# Approximate values from a learned model for real and hypothetical materials

According to ML-r²SCAN, the a-SiO2/a-HfO2 interface with V–Ho oxide interlayer (cation ratio 75:25) (remark: a learned potential made the glass; this method failed a lab check; the HfO2 is largely crystalline) has a change in threshold voltage of -0.20 V.
According to ML-r²SCAN, the a-SiO2/a-HfO2 interface with P–Eu oxide interlayer (cation ratio 75:25) (remark: a learned potential made the glass; this method failed a lab check; the HfO2 is largely crystalline) has a change in threshold voltage of -0.47 V.
According to ML-r²SCAN, the a-SiO2/a-HfO2 interface with W–Sn oxide interlayer (cation ratio 75:25) (remark: a learned potential made the glass; this method failed a lab check; the HfO2 is largely crystalline) has a change in threshold voltage of -0.25 V.
At the ML-r²SCAN level, the a-SiO2/a-HfO2 interface with Zr–Al oxide interlayer (cation ratio 75:25) (remark: a learned potential made the glass; this method failed a lab check; the HfO2 is largely crystalline) shows a change in threshold voltage of -0.03 V.
At the ML-r²SCAN level, the a-SiO2/a-HfO2 interface with Al–Tl oxide interlayer (cation ratio 75:25) (remark: a learned potential made the glass; this method failed a lab check; the HfO2 is largely crystalline) shows a change in threshold voltage of -0.31 V.
According to ML-r²SCAN, SiO2/HfO2 (amorphous, dipole layer: Y oxide) (remark: a learned potential made the glass; this method failed a lab check; the HfO2 is largely crystalline) has a change in threshold voltage of -0.39 V.
At the ML-r²SCAN level, the a-SiO2/a-HfO2 interface with Pb–Ti oxide interlayer (cation ratio 50:50) (remark: a learned potential made the glass; this method failed a lab check; the HfO2 is largely crystalline) shows a change in threshold voltage of -0.49 V.
At the ML-r²SCAN level, the a-SiO2/a-HfO2 interface with Yb–Ce oxide interlayer (cation ratio 75:25) (remark: a learned potential made the glass; this method failed a lab check; the HfO2 is largely crystalline) shows a change in threshold voltage of -0.30 V.
According to ML-r²SCAN, the a-SiO2/a-HfO2 interface with Zr–V oxide interlayer (cation ratio 75:25) (remark: a learned potential made the glass; this method failed a lab check; the HfO2 is largely crystalline) has a change in threshold voltage of -0.14 V.
According to ML-r²SCAN, SiO2/HfO2 (amorphous, dipole layer: Sc oxide) (remark: a learned potential made the glass; this method failed a lab check; the HfO2 is largely crystalline) has a change in threshold voltage of -0.12 V.
According to ML-r²SCAN, the a-SiO2/a-HfO2 interface with Ba–Na oxide interlayer (cation ratio 50:50) (remark: a learned potential made the glass; this method failed a lab check; the HfO2 is largely crystalline) has a change in threshold voltage of -1.50 V.
According to ML-r²SCAN, the a-SiO2/a-HfO2 interface with B–W oxide interlayer (cation ratio 75:25) (remark: a learned potential made the glass; this method failed a lab check; the HfO2 is largely crystalline) has a change in threshold voltage of -0.20 V.
At the ML-r²SCAN level, amorphous SiO2/HfO2 with an oxide layer of 75% Be and 25% Sn (remark: a learned potential made the glass; this method failed a lab check; the HfO2 is largely crystalline) shows a change in threshold voltage of 0.06 V.
According to ML-r²SCAN, SiO2/HfO2 (amorphous, dipole layer: Na oxide) (remark: a learned potential made the glass; this method failed a lab check; the HfO2 is largely crystalline) has a change in threshold voltage of -1.63 V.
According to ML-r²SCAN, the a-SiO2/a-HfO2 interface with Li–La oxide interlayer (cation ratio 75:25) (remark: a learned potential made the glass; this method failed a lab check; the HfO2 is largely crystalline) has a change in threshold voltage of -0.84 V.
According to ML-r²SCAN, the amorphous SiO2/HfO2 interface with 10.9×10¹⁴ niobium atoms per cm² added as an oxide layer (remark: a learned potential made the glass; this method failed a lab check; the HfO2 is largely crystalline) has a change in threshold voltage of -0.24 V.
At the ML-r²SCAN level, the a-SiO2/a-HfO2 interface with Mo–La oxide interlayer (cation ratio 50:50) (remark: a learned potential made the glass; this method failed a lab check; the HfO2 is largely crystalline) shows a change in threshold voltage of -0.44 V.
According to ML-r²SCAN, the a-SiO2/a-HfO2 interface with Nd–Gd oxide interlayer (cation ratio 50:50) (remark: a learned potential made the glass; this method failed a lab check; the HfO2 is largely crystalline) has a change in threshold voltage of -0.52 V.
At the ML-r²SCAN level, the a-SiO2/a-HfO2 interface with Lu–Ce oxide interlayer (cation ratio 75:25) (remark: a learned potential made the glass; this method failed a lab check; the HfO2 is largely crystalline) shows a change in threshold voltage of -0.32 V.
According to ML-r²SCAN, amorphous SiO2/HfO2 with an oxide layer of 75% In and 25% Ba (remark: a learned potential made the glass; this method failed a lab check; the HfO2 is largely crystalline) has a change in threshold voltage of -0.60 V.
According to ML-r²SCAN, the a-SiO2/a-HfO2 interface with Sc–Y oxide interlayer (cation ratio 50:50) (remark: a learned potential made the glass; this method failed a lab check; the HfO2 is largely crystalline) has a change in threshold voltage of -0.26 V.
At the ML-r²SCAN level, the a-SiO2/a-HfO2 interface with P–Sc oxide interlayer (cation ratio 75:25) (remark: a learned potential made the glass; this method failed a lab check; the HfO2 is largely crystalline) shows a change in threshold voltage of -0.39 V.
According to ML-r²SCAN, the a-SiO2/a-HfO2 interface with Ge–Ti oxide interlayer (cation ratio 75:25) (remark: a learned potential made the glass; this method failed a lab check; the HfO2 is largely crystalline) has a change in threshold voltage of -0.07 V.
According to ML-r²SCAN, an amorphous SiO2/HfO2 gate stack with 3.6×10¹⁴ cations/cm² in its 50% Eu–50% In oxide dipole layer (remark: a learned potential made the glass; this method failed a lab check; the HfO2 is largely crystalline) has a change in threshold voltage of -0.30 V.